These notes report only estimates from a machine-learned model of what the named methods would give, not calculations or measurements. Some random noise has been added.

Modelling the B–Co complex (B_{Ge}–Co_{Ge}) in rutile GeO2 (P42/mnm, No. 136) with ML-estimated HSE06, one finds that the Eb (energy cost of separating the pair) for neutral defects is about 0.6 eV.
This section concerns the complex formed when the Cu interstitial joins a vacancy with one Mg on neighbouring lattice sites in germanium (remark: all defects neutral), whose incremental interstitial binding energy in ML-estimated HSE06 is about 2.4 eV.
Turning to a single Ga3V defect in silicon-I after capturing a single C interstitial, the ML-estimated HSE06 capture energy (drop in energy on adding one neutral interstitial to the neutral cluster) amounts to 4.71 eV.
The short answer is that the ML-estimated r2SCAN+rVV10 relaxed interfacial work of separation for the CuAu (101)-on-rock salt-structured TaN (110) interface carrying Cl at a coverage of 0.58 ML (remark: this method has passed no lab check, and failed one on pairs that react) is 0.8 J/m2.
At the ML-estimated r2SCAN level, the relaxed work of separation (cost per unit area of detaching the film, with the impurity on the more favourable face) for Pt (111) on SrF₂ (110) with Ti at 0.82 monolayer coverage where the two meet (remark: not checked against measurements) is 1.0 J/m2.
If ML-estimated r2SCAN is used for an interstitial F atom at the interface of Sn on SiGe (110) (remark: an idealized interface), the resulting interfacial segregation energy is -1.5 eV.
As for a substitutional Sb atom sitting between the Pd₂Ge film and the Si (111) surface (remark: an idealized interface), the interface segregation energy (referenced to the dopant inside the semiconductor, negative if the best interface site attracts it) with ML-estimated r2SCAN comes out at about -0.6 eV.
Going by ML-estimated r2SCAN, the interface segregation energy (lowest-energy interface site minus semiconductor bulk site) for one Al atom in an interstitial position at the plane of contact between Er and Si (111) (remark: an idealized interface) should be -3.6 eV.
In the ML-estimated HSE06 description of a vacancy whose nearest neighbours include four Se in elemental silicon with vanadium at an interstitial site attached, the interstitial binding energy (relative to the existing neutral cluster and a distant neutral interstitial, positive if bound) is 0.2 eV.
For an Y atom occupying a Ge lattice site neighboring Pt at an interstitial site (Y_Ge–Pt_i) in zinc-blende GeSi (chemically ordered alloy), the Eb for neutral defects (energy released on pairing) at the ML-estimated HSE06 level of theory is 3.00 eV.
The ML-estimated HSE06 number for the pair binding energy for neutral defects (energy cost of separating the pair) of the complex formed by a S atom occupying a Ge lattice site and a S atom occupying a Si lattice site in zincblende SiGe (F-43m, no. 216, an ordered alloy) is 2.0 eV.
Within ML-estimated r2SCAN, the segregation energy (negative when the best interface site is more stable than a site inside the semiconductor) for an interface between ZrOs (relaxed from COD 1523503) and Si (001) containing substitutional B on the Si site (remark: an idealized interface) comes to -0.80 eV.
When the titanium–palladium complex (Ti<sub>Ge</sub>–Pd<sub>i</sub>) in diamond-cubic Ge is treated with ML-estimated HSE06, the complex binding energy (positive = bound) for neutral pair from neutral constituents is 1.5 eV.
With exchange and correlation described by ML-estimated HSE06, the binding energy Eb (energy cost of separating the pair) for neutral defects for a Cr–Ni defect pair (Cr_i–Ni_i) in o-hafnium dioxide (Pca2_1, #29) is 0.6 eV.
Checked the ML-estimated r2SCAN+rVV10 relaxed interfacial work of separation for the Cu (001)/WC-terminated W₂C (110) stack with 3.8 atoms/nm² of F between the layers (remark: this method has passed no lab check, and failed one on pairs that react) and got about 2.0 J/m2.
Within ML-estimated HSE06, the binding energy of the complex (positive means attraction) for neutral pair from neutral constituents for H on O's site next to H on O's site in HfZrO4 (Pc, an ordered alloy) comes to -0.24 eV.
The ML-estimated HSE06 result for the association energy (neutral pair from neutral constituents, positive = bound) of the W_i–Pt_i pair in germanium is about 1.2 eV.
